At the ML-r2SCAN meta-GGA level, a neutral palladium-site vacancy (V_Pd) in TbPdCd in P-62m, no. 189 (remark: 4f moments left out) shows a vacancy-induced change in total magnetic moment of -0.001 Bohr magnetons.

At the ML-r²SCAN+rVV10 level, a neutral selenium-site vacancy (V_Se) in Ba3SrSb2Se in P1, no. 1 shows a vacancy-induced change in total magnetic moment of 0.004 Bohr magnetons.

According to ML-r²SCAN+rVV10, a neutral S vacancy in Ga2Sn2S5 in Pna21 has a vacancy-induced change in total magnetic moment of -0.002 Bohr magnetons.

According to ML-r2SCAN meta-GGA, a neutral oxygen-site vacancy (V_O) in CdBeO2 in I-42d, no. 122 has a vacancy-induced change in total magnetic moment of -0.001 Bohr magnetons.

According to ML-r2SCAN meta-GGA, a neutral oxygen-site vacancy (V_O) in Sc4SbO4(AsO4)3 in P-4m2, no. 115 has a vacancy-induced change in total magnetic moment of -0.001 Bohr magnetons.

According to ML-r2SCAN meta-GGA, a neutral oxygen-site vacancy (V_O) in Ca3Ge2O7 in Cmc2_1, no. 36 has a vacancy-induced change in total magnetic moment of -0.002 Bohr magnetons.

At the ML-r2SCAN meta-GGA level, a neutral oxygen-site vacancy (V_O) in Si2GeRuO8 in Cmcm, no. 63 shows a vacancy-induced change in total magnetic moment of 0.019 Bohr magnetons.

At the ML-r2SCAN meta-GGA level, a neutral Te vacancy in CsNi3Sb5Te2Pd in Pmmn shows a vacancy-induced change in total magnetic moment of 0.000 Bohr magnetons.

At the ML-r2SCAN meta-GGA level, a neutral cobalt-site vacancy (V_Co) in Ni2Co3Si in P-3m1, no. 164 shows a vacancy-induced change in total magnetic moment of -1.630 Bohr magnetons.

According to ML-r2SCAN meta-GGA, a neutral oxygen-site vacancy (V_O) in BaCu7O12 in Im-3, no. 204 has a vacancy-induced change in total magnetic moment of 0.014 Bohr magnetons.

At the ML-r2SCAN meta-GGA level, a neutral Ti vacancy in TiMnGa in Ima2 shows a vacancy-induced change in total magnetic moment of 1.710 Bohr magnetons.

At the ML-r2SCAN meta-GGA level, a neutral rhodium-site vacancy (V_Rh) in RhIr2Ga8 in C2/m, no. 12 shows a vacancy-induced change in total magnetic moment of 0.000 Bohr magnetons.

According to ML-r2SCAN meta-GGA, a neutral N vacancy in ErU8In3N16 in Pnma (remark: 4f moments left out) has a vacancy-induced change in total magnetic moment of 1.455 Bohr magnetons.

According to ML-HSE06 hybrid DFT, a neutral O vacancy in CsAsTeO6 in Imma has a vacancy-induced change in total magnetic moment of -0.001 Bohr magnetons.

At the ML-r2SCAN meta-GGA level, a neutral N vacancy in Pb2Sc8N7 in P63/mmc shows a vacancy-induced change in total magnetic moment of 0.001 Bohr magnetons.

According to ML-r2SCAN meta-GGA, a neutral nitrogen-site vacancy (V_N) in ErMoN2 in Pnma, no. 62 (remark: 4f moments left out) has a vacancy-induced change in total magnetic moment of 0.006 Bohr magnetons.